Surrogate-model predictions

* orthorhombic Pd7Se4 (110)/tetragonal Pt2Si (112) interface: ML-r2SCAN+rVV10 ideal work of separation 2.36 J m-2
* orthorhombic CdP2 (110)/monoclinic GdTaO4 (001) interface: ML-r2SCAN+rVV10 ideal work of separation 0.7 J m-2
* Fm-3m ZrB12(111) on Pm-3m VRh3(100): ML-r2SCAN+rVV10 ideal work of separation 5.81 J m-2
* cubic Na2S (111)/orthorhombic InS (101) interface: ML-r2SCAN+rVV10 ideal work of separation 0.54 J m-2
* hexagonal Lu (0001)/monoclinic Ta2O5 (100) interface: ML-r2SCAN+rVV10 (remark: this method failed a lab check: work of separation) ideal work of separation 2.95 J m-2
* Pm-3m VIr3(111) on Fm-3m Na2O(110): ML-r2SCAN+rVV10 (remark: this method failed a lab check: work of separation) ideal work of separation 1.59 J m-2
* rhombohedral LaCuO2 (01-12)/tetragonal PbClF (001) interface: ML-r2SCAN+rVV10 ideal work of separation 0.44 J m-2
* tetragonal Ti5Se4 (110)/cubic LiTl (100) interface: ML-r2SCAN+rVV10 ideal work of separation 1.1 J m-2